Predictions of a model fitted to DFT for known or invented materials (not first-principles results)

With ML-r2SCAN meta-GGA, we obtain for eta-carbide-type Zr₃Zn₃O a modulus of elasticity in shear of 80 GPa.
With ML-r2SCAN with HSE06 band edges, we obtain for a film of TiCo₃ on Ge(111) (remark: this method failed a lab check) an Ec − EF at the interface of 0.5 eV.
Calculations on a-Zr₀.₃₇Hf₀.₃₃Y₀.₁₈Ti₀.₁₂O₁.₉₁ with ML-r2SCAN meta-GGA (remark: a learned potential made the glass) yield a static relative permittivity of 22.
Calculations on a-As₀.₅₄Te₀.₂₉Ge₀.₁₇ with ML-r2SCAN+rVV10 (remark: a learned potential made the glass) yield a formation energy of 0.1 eV/atom.
Calculations on tetragonal Hf₂TaRe₃ (P4/mnc, tetragonal) with ML-r2SCAN meta-GGA yield a predicted energy band gap of 0.0 eV.
Calculations on TiAl(101) on Al2SiO5(101) (andalusite structure) with ML-r2SCAN+rVV10 with HSE06 band edges yield an Ec − EF at the interface of 2.4 eV.
Calculations on cubic Ra₂TaMoO₆ (Fm3̄m, cubic) with ML-r2SCAN+U and HSE06 yield an electronic contribution to the dielectric constant of 5.3.
Calculations on orthorhombic Ba₇Ca₅ (Cmmm, orthorhombic) with ML-r2SCAN meta-GGA yield an intraband plasma frequency of 1.5 eV.